All results below come from a machine-learned surrogate that estimates what the named method would give; none is a calculation or measurement. Some random noise has been added.

ML-HSE06 | substitutional Br and one La atom in place of a host Si atom in adjacent positions in the Si (Fd-3m) lattice | neutral-pair binding energy (positive when the pair is more stable than its separate neutral parts) | about 3.75 eV
Modelling an extra Cu atom between lattice sites placed at the HfZn2-on-Si(110) interface (remark: an idealized interface) with ML-r2SCAN, one finds that the bulk-to-interface segregation energy is about -1.5 eV.
Using ML-HSE06, we find that the defect-pair binding energy (all species neutral, positive for attraction) for the nearest-neighbour pair of one Au atom in an interstitial position and Sn substituting for Ge in germanium is about 0.09 eV.
Next is the Mg(0001)/calcium hexaboride-type LaB6(111) boundary decorated with 1.3e15 F atoms per square centimetre (remark: this method has passed no lab check, and failed one on pairs that react), where ML-r2SCAN+rVV10 puts the relaxed film-substrate work of separation at about 0.7 J/m².
With exchange and correlation described by ML-r2SCAN+rVV10, the work of separation after relaxation for Cu(111) on TiSi-ended Mn5Si3-type Ti5Si3(10-11) with a sheet density of 5.7e14 Zr atoms per cm² between them (remark: this method has passed no lab check, and failed one on pairs that react) is 3.2 J/m².
The ML-HSE06 number for the complex binding energy (sum of the two neutral formation energies minus that of the neutral pair) of Ru at an interstitial site next to Ni at a site normally held by Y in Y2O3 (Ia-3) is about 2.21 eV.
With exchange and correlation described by ML-HSE06, the binding energy (energy released when two neutral defects form a neutral pair) for one Mn atom in an interstitial position paired with the Cu_i defect at nearest-neighbour distance in SiGe (F-43m) is 0.5 eV.
ML-r2SCAN | an interstitial Zr atom sitting between the Bi (arsenic type) film and the Si(001) surface (remark: an idealized interface) | dopant segregation energy (positive if the dopant prefers the semiconductor interior to every interface site) | -1.2 eV
For the binding energy (energy released when two neutral defects form a neutral pair) of Sr occupying one Be site in the first coordination shell of a single Ag atom replacing Be in BeO, ML-HSE06 yields 0.20 eV.
